Estimated by a model fitted to DFT

Within ML-estimated r2SCAN+rVV10, niobium gallium carbide (0001) on top of beryllium (0001) is found to have an interface separation energy of 4.58 J m-2.
Within ML-estimated r2SCAN+rVV10, a strontium (001) coating on diniobium carbide (01−11) (remark: this method has passed no lab check, and failed one on pairs that react) is found to have a work of interfacial separation per unit area of 1.64 J m-2.
trigonal lanthanum oxide (0001) on top of rhombohedral indium monoselenide (0001) was studied in ML-estimated r2SCAN+rVV10, where its interface separation energy equals 0.42 J m-2.
iridium oxide (101) on top of Ta2GaC (0001) was studied in ML-estimated r2SCAN+rVV10, where its interface separation energy equals 5.8 J m-2.
Within ML-estimated r2SCAN+rVV10, molybdenum phosphide (10-10) on top of Pt3Ge (112) is found to have an interface separation energy of 3 J m-2.
Within ML-estimated r2SCAN+rVV10, lead sulfide (100) on top of XeF3 (11-1) is found to have an interface separation energy of 1.16 J m-2.
strontium stannate (010) on top of perovskite calcium stannate (010) was studied in ML-estimated r2SCAN+rVV10, where its interface separation energy equals 3.12 J m-2.
iron (111) on top of Ti5Si4 (100) was studied in ML-estimated r2SCAN+rVV10, where its interface separation energy equals 4.5 J m-2.